Estimates for ideal, clean interfaces

{"compound": "film of rhodium(110) [Fm3̄m] on BiGaO₃(001) [Pcca]", "method": "surrogate r2SCAN+rVV10", "remark": "this method failed a lab check: work of separation", "work of separation [J/m²]": 1.35}
{"compound": "Pm-3m LuMg(110) on Im-3m W(100)", "method": "surrogate r2SCAN+rVV10", "work of separation [J/m²]": 4.23}
{"compound": "Pm-3m Ni3Ge(100) on Pm-3m TbMg(100)", "method": "surrogate r2SCAN+rVV10", "work of separation [J/m²]": 4.03}
{"compound": "Mo-terminated molybdenum diboride (0001) with a palladium(111) overlayer", "method": "surrogate r2SCAN+rVV10", "remark": "this method has passed no lab check, and failed one on pairs that react", "work of separation [J/m²]": 4.67}
{"compound": "film of magnesium diboride (101̄0) [P6/mmm] on Ti₃O(0001) [P3̄1c]", "method": "surrogate r2SCAN+rVV10", "work of separation [J/m²]": 6.1}
{"compound": "P2/c InNbO4(110) on P21/c Ba2TiO4(10-1)", "method": "surrogate r2SCAN+rVV10", "work of separation [J/m²]": 1.54}
{"compound": "film of ruthenium(0001) [P6₃/mmc] on Bi₄Se₃(0001) [R3̄m]", "method": "surrogate r2SCAN+rVV10", "work of separation [J/m²]": 2.26}
{"compound": "film of Co₂AlSi₂(011̄1) [P3̄m1] on MgBe₂N₂(101̄1) [P3̄m1]", "method": "surrogate r2SCAN+rVV10", "remark": "this method failed a lab check: work of separation", "work of separation [J/m²]": 0.87}